ML-r2SCAN meta-GGA gives Zn<sub>2</sub>Pt<sub>3</sub> (space group P6<sub>3</sub>/mmc) a resistivity times mean free path along best axis of 13.3 ×10⁻¹⁶ Ω m². ML-r2SCAN meta-GGA predicts that Ir2Au3In5 (space group Ibam) has a resistivity times mean free path along best axis of 18.1 ×10⁻¹⁶ Ω m². ML-r2SCAN meta-GGA gives H<sub>4</sub>Mo<sub>3</sub>Zn<sub>2</sub> (space group C2/m) a resistivity times mean free path along best axis of 13.6 ×10⁻¹⁶ Ω m². ML-r2SCAN meta-GGA predicts that Li7AlCu2Ir4 (space group C2/m) has a resistivity times mean free path along best axis of 10.0 ×10⁻¹⁶ Ω m². ML-r2SCAN meta-GGA predicts that GaRh<sub>6</sub>ScP<sub>3</sub> (space group P-6) has a resistivity times mean free path along best axis of 18.3 ×10⁻¹⁶ Ω m². ML-r2SCAN meta-GGA gives Co<sub>2</sub>HfSiC (space group Cmcm) a resistivity times mean free path along best axis of 25.2 ×10⁻¹⁶ Ω m². ML-r2SCAN meta-GGA predicts that Nd2Rh7Ga3 (space group P2/m) has a resistivity times mean free path along best axis of 13.1 ×10⁻¹⁶ Ω m². ML-r2SCAN meta-GGA gives Sn3LaNi2O9 (space group P-3) a resistivity times mean free path along best axis of 40.3 ×10⁻¹⁶ Ω m².